Estimated by a model fitted to DFT

BN in F-43m, Lu_B–V_B complex in the -3 charge state, zinc-blende by estimated r2SCAN -> migration barrier 3.69 eV
tungstenite (WS2) in P63/mmc, nearest-neighbour configuration of Hf substituting for W and an empty W lattice site by ML-estimated HSE06 (remark: shallow levels aren't counted) -> ε(-1/-2) above the valence band maximum 0.65 eV